These calculated values have been blurred a little, so none is exact.

If approximate r2SCAN+rVV10 is used for a Ta₂Se contact to 1L WSi₂N₄, the resulting ideal work of separation (unrelaxed) is about 0.05 J/m².
As for a defect pair of substitutional Si on the Al site and the O self-interstitial (Si_Al–Oᵢ) in alpha-aluminum oxide (R3̄c), the complex binding energy for Si_Al (q = +1) + Oᵢ (q = -2) → (Si_Al–Oᵢ) (q = -1) (energy released on pairing) with approximate PBE0 comes out at about 0.95 eV.
The approximate DFT-r2SCAN partitioning energy (bulk Ge minus bulk Si) for Sn substituting for Ge or Si at the Ge/Si(111) heterointerface (at a coverage of 1.95 × 10¹⁴ atoms cm⁻²) is about -0.1 eV.
With approximate DFT-r2SCAN, the E_mig for 3D diffusion for diffusion of interstitial N in tungsten (Im3̄m, bcc) is about 0.95 eV.
When a defect pair of substitutional C on the N site and a missing O atom (C_N–v_O) in sinoite (disilicon dinitride oxide) is treated with approximate DFT-r2SCAN, the ε(0/1−) − Ev is 1.8 eV.
Going by approximate DFT-r2SCAN, the complex binding energy for La_Zr (q = -1) + Sr_Zr (q = -2) → (La_Zr–Sr_Zr) (q = -3) (energy released on pairing) for La on Zr's site next to Sr on Zr's site in monoclinic ZrO2 (P21/c) should be about 0.20 eV.
The value we adopt for the approximate DFT-HSE06 highest solute-jump saddle-point energy Esp of Hf migration by the vacancy mechanism in Sc2O3 (Ia-3, bixbyite, on Sc's site, paired with a vacancy of Sc, charge -2) is about 3.31 eV.
Using approximate DFT-r2SCAN, we find that the lowest total energy found for defects 4.41 Å apart minus that of the nearest pair in the -2 charge state for a defect pair of substitutional Al on the Ge site and substitutional N on the O site (Al_Ge–N_O) in rutile germania is about -0.81 eV.
Within approximate r2SCAN (Ansatz, on a learned potential's structure, grain ang: 18, mesh ang: 45, relaxed ang: 11), the segregation energy normalized by the number of defects for a Σ9(114) grain boundary in W with B in hole 1 comes to -4.06 eV.
